According to ML-r²SCAN, ThCo2 [Fd-3m] has a transport spin polarization P<sub>t</sub> of 9 %.

According to ML-r²SCAN+rVV10, orthorhombic Cu<sub>8</sub>Se<sub>6</sub>Si has a rate of change of the band gap with pressure of 35 meV/GPa.

According to ML-r²SCAN, V11Fe [Immm] has a lowest unscreened intraband plasma energy over electric-field directions of 4.99 eV.

According to ML-r²SCAN, a (211)-oriented O<sub>7</sub>Sc<sub>2</sub>Zr<sub>2</sub> surface [Fd-3m] has an E − E<sub>VBM</sub> of occupied surface states of 0.431 eV.